- MgNpH3F3 (space group R-3, no. 148): ML-HSE06 estimated band gap 3.07 eV
- CoSe bilayer: ML-r²SCAN+rVV10 (remark: this method failed a lab check) work of separation 0.380 J/m²
- MnBeAu2F14 (space group P3): ML-HSE06 estimated band gap 3.04 eV
- crystalline CoIn electrode on a-Al2O3: ML-r²SCAN (remark: a learned potential made the glass; this method failed a lab check) effective work function 4.20 eV